Estimated by a model fitted to DFT

## R3m NiS(02-21) on I41/a BaWO4(001)
ML-predicted r²SCAN+rVV10 results
remark: this method failed a lab check: work of separation
work of separation: 0.44 J/m²

## body-centered cubic lithium(100)/cubic HfW2(100)
ML-predicted r²SCAN+rVV10 results
work of separation: 2.49 J/m²

## B2 NdCd(110)/rhombohedral RbNdSe2(0001)
ML-predicted r²SCAN+rVV10 results
remark: this method failed a lab check: work of separation
work of separation: 0.27 J/m²

## P-6m2 ZrTe(10-10) on I-4 ZnGa2Se4(100)
ML-predicted r²SCAN+rVV10 results
remark: this method failed a lab check: work of separation
work of separation: 0.25 J/m²